Machine-learning estimates, not calculations

* SiC (space group P63mc), Zr migration by the vacancy mechanism, 4H, on Si's site, paired with a vacancy of Si, charge -2: ML-r2SCAN migration barrier 3.67 eV